# Neural-network predictions for possibly hypothetical materials (not calculations)

With ML-r2SCAN+rVV10, we obtain for Th2Sn5N2 [Amm2] an imaginary part of the dielectric constant due to interband transitions at 0.75 eV of 44.5.

Calculations on Mo4AgCu2 [R-3m] with ML-r²SCAN yield an imaginary part of the dielectric constant due to interband transitions at 0.75 eV of 56.